crystal, method, remark, gravimetric density [g/cm³]
"a-In₂O₃–GeO₂–ZnO–SnO₂ (47.1 mol% In₂O₃, 32.4 mol% GeO₂, 11.8 mol% ZnO, 8.8 mol% SnO₂)", ML-r2SCAN+rVV10, a learned potential made the glass, 6.3
a-Si₉₀As₅Se₅, ML-r2SCAN+rVV10, a learned potential made the glass, 3.5
"a-HfO₂–WO₃–La₂O₃–Ta₂O₅ (64.2 mol% HfO₂, 30.5 mol% WO₃, 2.6 mol% La₂O₃, 2.6 mol% Ta₂O₅)", ML-r2SCAN+rVV10, a learned potential made the glass, 7.8
amorphous In60Hf40 oxide, ML-r2SCAN+rVV10, a learned potential made the glass, 7.9
"a-Nb₂O₅–TiO₂–Al₂O₃ (32.8 mol% Nb₂O₅, 54 mol% TiO₂, 13.1 mol% Al₂O₃)", ML-r2SCAN+rVV10, a learned potential made the glass, 4.1
amorphous Bi62Zr26Ti12 oxide, ML-r2SCAN+rVV10, a learned potential made the glass, 7.4
a-Zr₀.₇₂Mg₀.₁₆Sr₀.₁₂O₁.₅₇N₀.₁, ML-r2SCAN+rVV10, a learned potential made the glass, 5.0
Fe₆₄B₂₇Ta₉ amorphous alloy, ML-DFT (r2SCAN), a learned potential made the glass, 8.7
"a-Nb₂O₅–Ta₂O₅–La₂O₃ (61 mol% Nb₂O₅, 35 mol% Ta₂O₅, 4 mol% La₂O₃)", ML-r2SCAN+rVV10, a learned potential made the glass, 5.4
Fe₆₀Zr₂₆B₁₄ amorphous alloy, ML-DFT (r2SCAN), a learned potential made the glass, 7.1
amorphous Si23As14Se63, ML-r2SCAN+rVV10, a learned potential made the glass, 3.6
a-Y₂O₃-SiO₂ (molar ratio 73.9:26.1), ML-r2SCAN+rVV10, a learned potential made the glass, 4.8
a-In₄₂Te₃₇Si₂₁, ML-r2SCAN+rVV10, a learned potential made the glass, 5.5
"a-Al₂O₃–La₂O₃–SiO₂ (57.3 mol% Al₂O₃, 24.5 mol% La₂O₃, 18.2 mol% SiO₂)", ML-r2SCAN+rVV10, a learned potential made the glass, 4.1
a-S₄₈As₃₄Se₁₈, ML-r2SCAN+rVV10, a learned potential made the glass, 3.4
"a-SiO₂–B₂O₃–Ta₂O₅–SrO (58.7 mol% SiO₂, 22 mol% B₂O₃, 11.3 mol% Ta₂O₅, 8 mol% SrO)", ML-r2SCAN+rVV10, a learned potential made the glass, 3.3
amorphous Hf47Ga32Ta21 oxide, ML-r2SCAN+rVV10, a learned potential made the glass, 7.9
"a-SiO₂–Y₂O₃–ZrO₂ (74.4 mol% SiO₂, 16.3 mol% Y₂O₃, 9.3 mol% ZrO₂)", ML-r2SCAN+rVV10, a learned potential made the glass, 3.4
W₅₃P₂₁Co₁₉Ta₇ amorphous alloy, ML-DFT (r2SCAN), a learned potential made the glass, 14.9
"a-HfO₂–SrO–Nb₂O₅ (60.7 mol% HfO₂, 27 mol% SrO, 12.4 mol% Nb₂O₅)", ML-r2SCAN+rVV10, a learned potential made the glass, 7.0
amorphous Si57W29Mg14 oxide, ML-r2SCAN+rVV10, a learned potential made the glass, 3.6
a-Ga₂₇Te₂₇Se₂₄Si₂₂, ML-r2SCAN+rVV10, a learned potential made the glass, 4.5
amorphous Fe67Al33 oxynitride with 45% N, ML-r2SCAN+rVV10, a learned potential made the glass, 4.5
amorphous Zr70Ta21Nb6Ti3 oxide, ML-r2SCAN+rVV10, a learned potential made the glass, 6.0
amorphous Ge18In9Ag8Te65, ML-r2SCAN+rVV10, a learned potential made the glass, 5.9
a-SnO₂-Al₂O₃-Ga₂O₃ (molar ratio 89.5:6.1:4.4), ML-r2SCAN+rVV10, a learned potential made the glass, 6.3
a-Ag₈₆S₁₀As₄, ML-r2SCAN+rVV10, a learned potential made the glass, 8.5
amorphous Ni61Y39 oxynitride with 30% N, ML-r2SCAN+rVV10, a learned potential made the glass, 5.5
amorphous Sn48In25Al17Zn10 oxide, ML-r2SCAN+rVV10, a learned potential made the glass, 6.2
amorphous Sb45In9Te46, ML-r2SCAN+rVV10, a learned potential made the glass, 6.0
a-Ga₃₄Te₃₄La₂₄Sb₈, ML-r2SCAN+rVV10, a learned potential made the glass, 5.9
"a-B₂O₃–MgO–SiO₂ (47.1 mol% B₂O₃, 44.1 mol% MgO, 8.8 mol% SiO₂)", ML-r2SCAN+rVV10, a learned potential made the glass, 2.3